Formula & Space group & Case & Method & Remark & Result \\
\hline
rhombohedral AlPSSn & R3m & - & ML-r2SCAN & - & electronic contribution to the dielectric constant 7.98 \\
hexagonal Au$_3$Ga & P6$_3$/mmc & (20$\bar{2}$1) surface & ML-r2SCAN+rVV10 & - & surface formation energy 1.01 J/m2 \\
GaP(001) with a Mo$_3$Si overlayer & - & - & ML-r2SCAN & - & interface energy per unit area 1.27 J/m2 \\
cubic KS$_3$U & Pm$\bar{3}$m & - & ML-r2SCAN+rVV10 & without LO-TO splitting & top zone-centre optical mode 294 1/cm \\
tetragonal Co$_4$Si$_{10}$Ti$_5$ & P4/mbm & - & ML-r2SCAN & - & plasma frequency 2.18 eV \\
Hg0.1875Mg0.8125S0.75Te0.25/In0.125Al0.875As0.4375Sb0.5625 on In0.125Al0.875Sb(001) & - & - & ML-HSE06 + SOC & this method failed a lab check & E$_c$(In$_{0.125}$Al$_{0.875}$As$_{0.4375}$Sb$_{0.5625}$) - E$_c$(Hg$_{0.1875}$Mg$_{0.8125}$S$_{0.75}$Te$_{0.25}$) 0.51 eV \\
SrSnO$_3$/PbTi$_x$Ge$_{1-x}$O$_3$ (x = 0.5) heterojunction grown on LaScO$_3$(001) & - & - & an ML model of a dielectric-dependent hybrid + SOC & this method failed a lab check & E$_v$(SrSnO$_3$) - E$_v$(PbTi$_{0.5}$Ge$_{0.5}$O$_3$) -1.58 eV \\
RuP4 & P-1 & C on P's site & ML-r2SCAN with HSE06 band edges & further charges may be stable & trap level E$_t$ − E$_v$ (1-/0) 0.44 eV \\
orthorhombic YZn & Cmme & - & ML-r2SCAN & - & ΔH$_f$ -0.35 eV per atom \\
amorphous As$_{31}$Ge$_{30}$Se$_{26}$Te$_{13}$ & - & - & an ML model of a learned potential & - & mass per unit volume 4.72 g/cm³ \\
BeCaZnS3 & Cmcm & - & ML-r2SCAN & - & electron effective mass m* 0.55 mₑ \\
trigonal Ag$_{21}$F$_8$Ni$_3$ & P$\bar{3}$1m & - & ML-r2SCAN & without LO-TO splitting & top zone-centre optical mode 324 1/cm \\
ScZnRu4 & P-6m2 & - & ML-r2SCAN & - & ρ(300 K) 50 micro-ohm cm \\
orthorhombic AlAuCa$_2$ & Amm2 & - & ML-r2SCAN & - & compression modulus 42.0 GPa \\
amorphous Be$_{0.5}$Ta$_{0.5}$O$_{1.5}$N$_{0.17}$/4H-SiC interface & - & - & ML-r2SCAN with hybrid band edges & a learned potential made the glass; this method failed a lab check & E$_c$(Be$_{0.5}$Ta$_{0.5}$O$_{1.5}$N$_{0.17}$) - E$_c$(4H-SiC) 0.27 eV \\
CdMnIn2As4 & I-4 & - & ML-r2SCANh & without LO-TO splitting & top zone-centre optical mode 235 1/cm \\
P63/mmc MnTe(10-10) on Fd-3m ZnGa2O4(100) & - & - & ML-r2SCAN+rVV10 with HSE06 band edges & - & E$_v$(MnTe) - E$_v$(ZnGa$_2$O$_4$) 3.90 eV \\
amorphous La$_{0.74}$Zr$_{0.26}$O$_x$N$_y$ (N/(N+O) = 0.15) & - & - & ML-r2SCAN+rVV10 & a learned potential made the glass & elastic modulus (E) 85 GPa \\
Tb2Pt2O7 & Fd-3m & temperature: 300 & ML-r2SCAN & - & mean κ$_{lat}$ at 300 K with no phonon–isotope scattering (r2SCAN phonon BTE) 16.9 W/(m K) \\
rhombohedral Mg$_2$ScTe$_5$Y & R$\bar{3}$m & - & ML-r2SCAN+rVV10 & - & predicted bandgap 1.25 eV \\
hexagonal Nb$_2$AlC(0001)/fcc Cu(111), coincidence cell 3 & - & - & ML-r2SCAN+rVV10 & this method failed a lab check & ideal work of separation 4.32 J/m2 \\
Mn3Al2Ge3O12 & Ia-3d & (110) surface & ML-r2SCAN+U & - & ionization potential (IP) 5.42 eV \\
orthorhombic CaGeSe$_2$ & Pmc2$_1$ & (100) surface & ML-r2SCAN & - & surface formation energy 0.43 J/m2 \\
triclinic Au$_2$MgS$_4$Sn & P$\bar{1}$ & - & ML-HSE06 & - & predicted bandgap 1.71 eV \\